Machine-learning estimates, not calculations

β-Ga2O3, N on O's site next to Y on Ga's site; ML-predicted HSE06 (remark: shallow levels aren't counted); +4/+2 thermodynamic level (from VBM): 0.78 eV
silicon, Pt at a site normally held by Si in the first coordination shell of an extra Be atom between lattice sites; ML-HSE06; binding energy (positive if they attract) (Pt_Si(0) + Be_i(0) → Pt_Si–Be_i(0)): 1.22 eV
bixbyite In2O3, 1NN complex of the S-on-O substitution with N occupying one O site; estimated HSE06; binding energy (positive if they attract) (Fermi level at the conduction band's bottom): 0.15 eV
cubic BAs (F-43m), As_B-F_As complex; ML-estimated HSE06 (remark: shallow levels aren't counted); ε(+1/0) − E_V: 0.54 eV
wurtzite GaN, complex of an extra, interstitial gallium atom and a gallium atom at an interstitial site; surrogate HSE06; binding energy (positive if they attract) (Ga_i(+2) + Ga_i(+2) → Ga_i–Ga_i(+4)): -1.01 eV
ZrSiO4 (I41/amd), Ag_Zr substitution paired with a phosphorus atom occupying a silicon site; ML-HSE06; neutral binding energy: 5.87 eV
Y3Al5O12 (Ia-3d), migration of interstitial Ga, garnet, charge +3; ML-HSE06; diffusion barrier: 0.83 eV
bulk hexagonal BN, Nb in place of one B atom next to a Co atom at an interstitial site; surrogate HSE06; binding energy at E_F = the conduction band's bottom: 2.65 eV
zinc-blende AlAs, Cu interstitial [0]; estimated r2SCAN; rate-limiting migration barrier: 0.37 eV
wurtzite AlN, complex of As in place of one Al atom and C replacing a N atom; ML-estimated HSE06 (remark: shallow levels aren't counted); +1/0 thermodynamic level below the CBM: 1.67 eV
rock-salt MgO, Al_Mg-Li_i complex; ML-predicted HSE06; association energy for Al_Mg(+1) + Li_i(+1) + 2 e⁻ → Al_Mg–Li_i(0): 0.05 eV
2H-WS2 (P63/mmc), nearest-neighbour pair of substitutional Re on the W site and the Te-on-S substitution; estimated HSE06; binding energy of the complex formed via Re_W(0) + Te_S(0) → Re_W–Te_S(0): 0 eV
zinc-blende GaSb, Cl on Sb's site next to interstitial N; estimated HSE06 (remark: shallow levels aren't counted); ε(+1/-1) above the valence band maximum: 0.65 eV
GaP (F-43m), B_Ga + V_Ga complex in the -3 charge state, zinc-blende; surrogate HSE06; migration enthalpy: 2.4 eV
C (Fd-3m), Be on C's site next to interstitial Cl; ML-estimated HSE06; binding energy (positive if they attract) (Be_C(-2) + Cl_i(+1) → Be_C–Cl_i(-1)): 4.35 eV
Hf0.5Zr0.5O2 in hafnia's polar orthorhombic form, with Hf and Zr in alternate (001) planes, complex of a single Ti atom replacing Zr and Sr occupying one Hf site at nearest-neighbour separation; ML-HSE06 (remark: shallow levels aren't counted); E_C − ε(+1/0): 4.91 eV
rutile SnO2, Hf at a site normally held by Sn immediately neighbouring a single In atom replacing Sn; estimated HSE06 (remark: shallow levels aren't counted); ε(0/-1) above the valence band maximum: 0.75 eV
Si2N2O (Cmc21), Fe migration by the interstitial mechanism, orthorhombic, charge +3; ML-estimated r2SCAN; migration barrier: 0.74 eV
monoclinic HfO2 (P21/c), Ca on Hf's site next to interstitial vanadium (V, which isn't a vacancy); ML-predicted HSE06; E_bind (Ca_Hf^{2-} + vanadium_i^{0} → (Ca_Hf-vanadium_i)^{2-}, > 0 is attractive): 0.4 eV
alpha-quartz SiO2 (P3221), Al_Si-Cu_Si complex; surrogate HSE06 (remark: shallow levels aren't counted); 0/-1 transition level relative to the CBM (downward): 6.2 eV
Y2O3 (Ia-3), Si_O-V_O pair carrying total charge 0, bixbyite; surrogate r2SCAN; long-range migration barrier: 2.44 eV
diamond-cubic Ge, extra, interstitial Li atom paired with interstitial Li; estimated HSE06 (remark: shallow levels aren't counted); energy of the +2/0 transition above the valence band top: 0.63 eV
bulk 2H-MoS2, B on Mo's site next to Ti on Mo's site; ML-estimated HSE06 (remark: shallow levels aren't counted); depth of the 0/-1 level below the CBM: 1.28 eV
CaF2 (Fm-3m), Cl_F bound to a nearest-neighbour F vacancy, q = +1, fluorite-type; ML-estimated r2SCAN; diffusion barrier: 1.75 eV
monoclinic ZrO2, Cd on Zr's site next to interstitial Ni; surrogate HSE06; stabilization energy of the pair in Cd_Zr(-2) + Ni_i(0) → Cd_Zr–Ni_i(-2): 0.63 eV
wurtzite BeO, one C atom in an interstitial position with substitutional F on the O site as its nearest neighbour; surrogate HSE06; fixed-charge binding energy for F_O(+1) + C_i(+2) → F_O–C_i(+3): -0.93 eV
zinc-blende ZnS, one Cr atom in an interstitial position and a single Br atom replacing S on neighbouring sites; estimated HSE06 (remark: shallow levels aren't counted); ε(+3/+2) above the valence band maximum: 0.46 eV
anatase TiO2 (I41/amd), complex of a Lu_Ti substitution and a Si_Ti substitution; ML-HSE06; binding energy evaluated at mid-gap: 0.14 eV
ceria (CeO2) (Fm-3m), 1NN complex of Hf on the Ce sublattice with substitutional Hf on the Ce site; surrogate HSE06; association energy for Hf_Ce(0) + Hf_Ce(0) → Hf_Ce–Hf_Ce(0): 0.23 eV
InGaZnO4 (P2/m), Be atom occupying a Zn site paired with Si replacing a Zn atom, an ordered alloy; estimated HSE06; binding energy for Be_Zn(0) + Si_Zn(+2) → Be_Zn–Si_Zn(+2): 0.15 eV
zinc-blende GaAs, substitutional Zn on the Ga sublattice next to a Zr atom occupying a Ga site; ML-HSE06; binding energy, neutral complex from neutral partners: 1.67 eV
4H-SiC (P63mc), substitutional titanium on the silicon sublattice next to interstitial carbon; estimated HSE06; energy released by the reaction Ti_Si(0) + C_i(-1) → Ti_Si–C_i(-1): 1.48 eV